Machine-learning estimates, not calculations

| Formula | Symmetry | System | Functional | Remark | Result |
|---|---|---|---|---|---|
| wurtzite ZnO | P63mc | La substituting for Zn with a vacant Zn site as its nearest neighbour | ML-predicted HSE06 | shallow levels aren't counted | 0/-1 ionization level above the VBM 0.78 eV |
| diamond-cubic Ge | Fd-3m | substitutional Pd on the Ge sublattice paired with a Na atom at an interstitial site | ML-predicted HSE06 | shallow levels aren't counted | ε(+1/0) above the valence band maximum 0.16 eV |
| bulk 2H-WS2 | - | complex of P at a S site and a vacancy on the W site | ML-HSE06 | shallow levels aren't counted | thermodynamic charge transition level (-1/-2) from the valence band 0.91 eV |
| monoclinic Ga2O3 | - | nearest-neighbour pair of substitutional Be on the Ga site and the Cd-on-Ga substitution | ML-estimated HSE06 | shallow levels aren't counted | thermodynamic +1/0 level above the valence band 0.62 eV |
| hexagonal La2O3 | P-3m1 | Fe_La-Mn_La complex | ML-estimated HSE06 | shallow levels aren't counted | transition level above valence band (0/-1) 2.49 eV |
| 4H-SiC | - | complex of As in place of one C atom and Ga at a Si site | estimated HSE06 | shallow levels aren't counted | transition level above valence band (+1/0) 0 eV |
| monoclinic ZrO2 | - | empty Zr lattice site and Ca substituting for Zr side by side | estimated HSE06 | shallow levels aren't counted | ε(-2/-4) referenced to the valence band edge 2.21 eV |
| C | Fd-3m | interstitial Li next to interstitial N | surrogate HSE06 | shallow levels aren't counted | transition level above valence band (+1/0) 1.46 eV |
| ferroelectric orthorhombic HfO2 | - | Y_Hf-Na_i complex | ML-HSE06 | shallow levels aren't counted | E(0/-2) − E_VBM 5.72 eV |
| rhombohedral LaAlO3 | - | Sc occupying one La site directly beside Ga occupying one Al site | estimated HSE06 | shallow levels aren't counted | +1/0 level relative to the VBM 0.26 eV |
| bulk 2H-MoS2 | - | Mg-on-Mo substitution paired with substitutional C on the S site at nearest-neighbour distance | ML-predicted HSE06 | shallow levels aren't counted | -2/-3 thermodynamic level (from VBM) 1.31 eV |
| rutile GeO2 | - | Zn_Ge-N_i pair | ML-HSE06 | shallow levels aren't counted | (+2/+1) level measured from the valence band maximum 0.08 eV |
| cubic BN | - | Ga_B-Ni_i complex | ML-estimated HSE06 | shallow levels aren't counted | -1/-2 charge-state transition energy above the VBM 5.48 eV |
| α-Al2O3 | - | Hf substituting for Al and a single Fe atom replacing Al side by side | estimated HSE06 | shallow levels aren't counted | 0/-1 level, VBM-referenced 6.62 eV |
| ZB GaAs | - | Ga on As's site next to interstitial Fe | estimated HSE06 | shallow levels aren't counted | energy of the +1/0 transition above the valence band top 0.16 eV |
| cubic Sc2O3 | Ia-3 | Br_O-Ga_Sc pair | surrogate HSE06 | shallow levels aren't counted | (+3/+1) level measured from the valence band maximum 0.38 eV |
| β-Si3N4 | - | single Mg atom replacing Si in the first coordination shell of the Te-on-N substitution | ML-HSE06 | shallow levels aren't counted | E(+1/0) − E_VBM 1.59 eV |
| zinc-blende BAs | - | Nb on B's site next to Si on B's site | ML-HSE06 | shallow levels aren't counted | transition level above valence band (+2/+1) 0.67 eV |
| α-quartz SiO2 | - | Fe on Si's site next to interstitial O | ML-predicted HSE06 | shallow levels aren't counted | position of the 0/-1 level above the VBM 3.12 eV |
| SiGe, ordered as zinc blende (the real alloy is random) | - | single B atom replacing Ge in the first coordination shell of the Cu-on-Si substitution | estimated HSE06 | shallow levels aren't counted | (0/-1) level measured from the valence band maximum 0.19 eV |
| zircon-type HfSiO4 | - | complex of substitutional Nb on the Hf site and a single N interstitial at nearest-neighbour separation | estimated HSE06 | shallow levels aren't counted | +3/+2 level, VBM-referenced 1.16 eV |
| elemental silicon-I | - | defect pair of an interstitial H atom and an interstitial vanadium atom | ML-predicted HSE06 | shallow levels aren't counted | (+/0) charge transition level above the VBM 0.65 eV |
| cubic ZnTe | - | nearest-neighbor pair of a Ta_Zn substitution and Al at a Zn site | ML-HSE06 | shallow levels aren't counted | ε(+2/+1) above the valence band maximum 1.4 eV |
| zinc-blende AlAs | - | complex of the Be interstitial and N substituting for As at nearest-neighbour separation | surrogate HSE06 | shallow levels aren't counted | position of the +2/0 level above the VBM 0.9 eV |
| sinoite (Si2N2O) | - | Be substituting for Si paired with Te in place of one N atom | ML-HSE06 | shallow levels aren't counted | 0/-1 charge-state transition energy above the VBM 1.92 eV |
| bixbyite In2O3 | Ia-3 | Cl_O substitutional defect paired with substitutional Zn on the In site at nearest-neighbour distance | ML-HSE06 | shallow levels aren't counted | +2/+1 ionization level above the VBM 0.16 eV |
| zinc-blende InP | F-43m | S on P's site next to Sb on In's site | surrogate HSE06 | shallow levels aren't counted | +3/+2 thermodynamic level (from VBM) 0.16 eV |
| wurtzite AlN | P63mc | interstitial Cl next to interstitial K | ML-HSE06 | shallow levels aren't counted | +1/0 thermodynamic level (from VBM) 2.72 eV |
| anatase (TiO2) | - | complex of interstitial Cl and K on the Ti sublattice at nearest-neighbour separation | ML-estimated HSE06 | shallow levels aren't counted | thermodynamic charge transition level (-2/-3) from the valence band 3.01 eV |
| wurtzite BeO | P63mc | complex of selenium on the oxygen site and a vacant oxygen site | ML-estimated HSE06 | shallow levels aren't counted | -2/-4 thermodynamic level (from VBM) 8.92 eV |
| tetragonal SnO | - | 1NN complex of Li at a site normally held by Sn with one Si atom in place of a host Sn atom | ML-estimated HSE06 | shallow levels aren't counted | (0/-1) level measured from the valence band maximum 0.1 eV |
| C-type Y2O3 | - | complex of a nitrogen atom occupying an oxygen site and phosphorus in place of one oxygen atom | ML-estimated HSE06 | shallow levels aren't counted | transition level above valence band (+4/+2) 2.3 eV |